Estimates from a network trained on simulations (not first-principles results):

BaGe2SnCl8 in P1 | ML-r2SCAN shifted to the HSE06 gap + spin-orbit coupling | long-wavelength index of refraction: 1.99
As2Ti6Zn in P-62m | ML-r2SCAN meta-GGA | D(EF) with spin-orbit interaction: 0.592 per eV per atom
Br6CaRbY in P-31c | ML-r2SCAN+rVV10 shifted to the HSE06 gap | birefringence in the long-wavelength limit: 0.0097
YTeF in P4/nmm | ML-r2SCAN meta-GGA | Debye-averaged speed of sound: 2.76 km s⁻¹
Ti3ScC4 in Cmmm | ML-r2SCAN meta-GGA | zero-point energy correction: 78 meV/atom
Bi4CrGa2Mn in Imm2 | ML-r2SCAN meta-GGA | elastic constant C44: 16.7 GPa
La5AgTi2O7S5 in Pnma | ML-r2SCAN + spin-orbit coupling | k-linear spin-splitting coefficient of the valence band: 0.0000 eV Å
S2TeY4 in P-3m1 | ML-r2SCAN+rVV10 | Young's modulus E: 100 GPa